| formula | symmetry | theory | lattice vibrational free energy at 200 K [meV atom⁻¹] |
|---|---|---|---|
| Zr2Co | I4/mmm | ML-r²SCAN | 4.3 |
| orthorhombic Cu(O2)2F2 | #29 | ML-r2SCAN+rVV10 | 49.8 |
| orthorhombic Cu3Te2O8(OH)2 | #63 | ML-r²SCAN | 87.1 |
| tetragonal BiNiTaO6 | #102 | ML-r2SCAN+U | 53.6 |
| cubic CuFeCr4Se4Te4 | #216 | ML-r²SCAN | 3.9 |
| tetragonal La3Ga3Sb4 | #122 | ML-r2SCAN+rVV10 | -11.8 |
| orthorhombic Zr(TeO4)2 | #62 | ML-r²SCAN | 65.0 |
| RbCeF4 | Pnma | ML-r2SCAN+U+rVV10 | 18.5 |